Estimates for ideal, clean interfaces

With ML-r2SCAN+rVV10, we obtain for the ZrN(110) (rock salt type)/Pd(001) interface (remark: this method has passed no lab check, and failed one on pairs that react) a work of separation of 4.2 J/m².